However they are worded, all statements below give machine-learned estimates of the named method's results, not calculations or measurements. Some random noise has been added.

In this work, the segregation energy per dopant atom for one Ag atom in an interstitial position placed at the Y3Si5 (AlB2 type with ordered vacancies)-on-Ge(110) interface (remark: an idealized interface) at the estimated r2SCAN meta-GGA level is -2.67 eV.
Next is the Ru/Si(110) heterointerface hosting substitutional B on the Si site (remark: an idealized interface), where estimated r2SCAN meta-GGA puts the interface segregation energy at -1.0 eV.
Result for B on the Si sublattice at the interface of Si(001) with an overlayer of amorphous Hf0.5Zr0.5O1.45N0.36 (remark: an idealized interface; a learned potential made the glass), estimated r2SCAN meta-GGA level, interface segregation energy: -0.5 eV.
As for the Se_Si substitutional defect at the buried interface of ScNi2Ga-covered Si(111) (remark: an idealized interface), the segregation energy (energy change on moving the dopant from inside the semiconductor to its most stable interface site) with estimated r2SCAN meta-GGA comes out at -2.40 eV.
The estimated r2SCAN meta-GGA prediction for the best-site segregation energy (interface minus semiconductor interior) of the Sc interstitial at the interface that Ge(001) forms with Ca5Ge3 (remark: an idealized interface) is -0.9 eV.
Note that the estimated r2SCAN meta-GGA dopant segregation energy (best interface site relative to the semiconductor interior, negative if the interface is preferred) for an extra Mo atom between lattice sites at the boundary between Si(001) and a film of NbGe2 (CrSi2 type) (remark: an idealized interface) is about -2.2 eV.
With estimated r2SCAN meta-GGA, the segregation energy (energy change on moving the dopant from inside the semiconductor to its most stable interface site) for Cr on SiGe(001) with interstitial Zn at the interface (remark: an idealized interface) is about -2.1 eV.
When a single Sn atom replacing Ge at the interface of Ru on Ge(110) (remark: an idealized interface) is treated with estimated r2SCAN meta-GGA, the bulk-to-interface transfer energy (dopant energy at the best interface site minus that in the semiconductor) is -0.19 eV.
Estimated r2SCAN meta-GGA puts the segregation energy (minimum dopant energy over interface sites minus its energy within the semiconductor) for the Ni interstitial at the interface that SiGe(001) forms with Pt3Si (cementite type) (remark: an idealized interface) at about -1.4 eV.
If estimated r2SCAN meta-GGA is used for the S-on-Si substitution sitting between the TiOs (relaxed from COD 1537945) film and the Si(111) surface (remark: an idealized interface), the resulting interface segregation energy is -1.6 eV.
